Neither calculated nor measured, every value below is a machine-learned model's estimate of what the named method would find. Some random noise has been added.

Estimated HSE06 defect-pair binding energy (all species neutral, positive for attraction) for a defect pair in ZrSiO4 with W at an interstitial site next to the H-on-O substitution: about 2.76 eV.
Modelling the 1NN complex of substitutional Re on the Mo site with an empty Mo lattice site in monolayer MoS2 with estimated HSE06, one finds that the pair binding energy (energy of the isolated neutral defects minus that of the neutral pair) is 0.8 eV.
Estimated HSE06 predicts the defect-pair binding energy (all species neutral, positive for attraction) for the nearest-neighbour configuration of S substituting for Mo and a single N adatom in monolayer MoTe2 to be 0.5 eV.
Applied to a complex of a vacancy on the Hf sublattice and Au substituting for Hf at nearest-neighbour separation in HfZrO4 (Pc) (remark: all defects neutral), estimated HSE06 gives the defect-pair binding energy as 1.10 eV.
In the estimated HSE06 description of the 1NN complex of a substitutional Ru atom with a single Mo interstitial in C, the defect binding energy (pair and separate parts all uncharged, positive means bound) is 3.8 eV.
For Sc at a site normally held by Al paired with a single Mo atom replacing Al at nearest-neighbour distance in LaAlO3 (R-3c) (remark: all defects neutral), estimated HSE06 gives the pair binding energy as 1.04 eV.
If you need the association energy (energy released on pairing, with all species neutral) for fluorite CeO2 containing the Co_i defect and substitutional Te on the O site as nearest neighbours, estimated HSE06 gives 0.0 eV.
The short answer is that the estimated HSE06 pair dissociation energy (energy needed to split the neutral pair into isolated neutral defects) for the nearest-neighbour configuration of a single Sn atom replacing Zr and N at a site normally held by O in zircon, ZrSiO4 is 0.1 eV.
Going by estimated HSE06, the binding energy for the Mo_Ga substitutional defect as a nearest neighbour of a vacant As site in GaAs (remark: all defects neutral) should be 1.0 eV.
Entry for 3C-SiC with an extra H atom between lattice sites sitting right next to substitutional Br on the C site: estimated HSE06 neutral binding energy (referenced to the two isolated neutral defects, positive if pairing is favoured) = about 0.83 eV.
The estimated HSE06 pairing energy (isolated neutral defects minus neutral pair, positive if bound) for a vacancy on the C sublattice immediately neighbouring the Se_C substitutional defect in SiC (P63mc) is 2.4 eV.
The estimated HSE06 pairwise binding energy for bulk 2H-MoS2 with the B interstitial sitting right next to an interstitial Cr atom (remark: all defects neutral) is 2.21 eV.
With the estimated HSE06 functional, the pair binding strength (energy by which the neutral pair lies below its separate neutral constituents) for a defect pair in bulk hexagonal BN with one Mo atom in place of a host B atom next to substitutional Ga on the B site works out to 0.9 eV.
When the Nb_i defect immediately neighbouring a single Pd interstitial in quartz-type GeO2 is treated with estimated HSE06, the association energy (energy released on pairing, with all species neutral) is 2.6 eV.
At the estimated HSE06 level, the pair binding strength (energy by which the neutral pair lies below its separate neutral constituents) for Ag occupying one Zn site adjacent to H substituting for S in zinc-blende ZnS is about 1.92 eV.
If estimated HSE06 is used for S substituting for As and the Ge-on-Al substitution on neighbouring sites in zinc-blende AlAs (remark: all defects neutral), the resulting defect-pair binding energy is about 0.2 eV.
